formula  space group  system  method  remark  result
CaRhNi<sub>2</sub>Ga<sub>4</sub>  No. 166  -  ML-DFT-r2SCAN  -  free-carrier plasma frequency 4.50 eV
Y<sub>18</sub>SrMo<sub>5</sub>O<sub>36</sub>  No. 143  -  ML-r2SCAN+U  -  predicted E<sub>g</sub> 1.76 eV
Li<sub>2</sub>Cu<sub>4</sub>Ru<sub>6</sub>O<sub>15</sub>  No. 156  -  ML-DFT-r2SCAN  -  rigidity modulus 53 GPa
a-N<sub>63</sub>H<sub>37</sub> (1.435 g/cc)  -  -  ML-DFT-r2SCAN  a learned potential made the glass  static relative permittivity 4.64
Na4CaH6  Cmcm  -  ML-DFT-HSE06  -  predicted E<sub>g</sub> 4.31 eV
(10-10) Er<sub>2</sub>RhSi<sub>3</sub> surface  No. 194  -  ML-DFT-r2SCAN  -  E<sub>ads</sub>(C) from r2SCAN 2.10 eV
amorphous Si88Li12 oxynitride with 57% N  -  -  ML-r2SCAN with HSE06's shift  a learned potential made the glass; this method failed a lab check  predicted Tauc gap energy E<sub>T</sub> 5.08 eV
ErPt<sub>3</sub>/Si(110) stack, with segregated Al  -  -  ML-DFT-r2SCAN  -  interfacial energy γ -0.40 J/m2
α-GaGeTe  -  Vac<sub>Ga</sub><sup>0</sup> defect, gallium chemical potential at its upper limit  ML-r2SCAN+rVV10  -  formation energy 1.77 eV
YAuF6  P42_12  point defect Y_i  ML-r2SCAN+rVV10 with HSE06 band edges  further charges may be stable  (0/-) defect level above the top of the valence band 3.86 eV
CaCdSbH  No. 156  -  ML-DFT-r2SCAN  -  hole effective mass 0.36 mₑ
GeSn (Sn content 12.5%)/SiGe (Ge content 34.375%) heterojunction (substrate: Ge<sub>0.9</sub>Sn<sub>0.1</sub>(001))  -  -  ML-HSE06 + SOC  this method failed a lab check  band offset CBM(Si<sub>0.65625</sub>Ge<sub>0.34375</sub>) − CBM(Ge<sub>0.875</sub>Sn<sub>0.125</sub>) -0.34 eV
hexagonal AuSn(10-11)/orthorhombic Si<sub>2</sub>N<sub>2</sub>O(010), lattice match 2  -  -  ML-r2SCAN+rVV10 with HSE06 band edges  this method failed a lab check  n-type SBH 4.44 eV
Zn<sub>3</sub>MnS<sub>4</sub>  No. 156  -  ML-r2SCAN+rVV10  -  predicted E<sub>g</sub> 2.37 eV
TlYGeCl<sub>6</sub>  No. 149  -  ML-r2SCAN+rVV10  -  predicted E<sub>g</sub> 3.90 eV
cubic YSb(100)/rhombohedral CaCN<sub>2</sub>(01-12)  -  -  ML-r2SCAN+rVV10 with HSE06 band edges  this method failed a lab check  n-type SBH 2.19 eV
Sr2ZnMoO6  I4/m  La on Sr's site, in the growth that favours it most  ML-r2SCAN with HSE06 band edges  further charges may be stable  defect formation enthalpy with the Fermi energy at midgap -1.21 eV
CsCa<sub>4</sub>Si<sub>3</sub>IrRu<sub>2</sub>  No. 119  -  ML-DFT-r2SCAN  -  free-carrier plasma frequency 2.38 eV
(1 0 0) SrCaCdAs<sub>2</sub> surface  No. 36  from the bulk band edges  ML-r2SCAN+rVV10  -  IP 3.88 eV
KNiVO<sub>4</sub>  No. 9  -  ML-r2SCAN+U  -  heat of formation -2.06 eV atom⁻¹
Li<sub>6</sub>CdFe<sub>2</sub>Pb<sub>3</sub>S<sub>10</sub>  No. 1  -  ML-DFT-r2SCAN  -  predicted E<sub>g</sub> 1.27 eV
Mn<sub>3</sub>Sn<sub>4</sub>Cu  No. 47  -  ML-DFT-r2SCAN  -  rigidity modulus 34.0 GPa
Nb5W4  P-3m1  -  ML-DFT-r2SCAN  -  free-carrier plasma frequency 6.83 eV
Si<sub>0.5</sub>La<sub>0.5</sub>O<sub>1.27</sub>N<sub>0.32</sub>/InSb heterojunction  -  -  ML-r2SCAN with hybrid band edges  a learned potential made the glass; this method failed a lab check  electron tunneling barrier 3.49 eV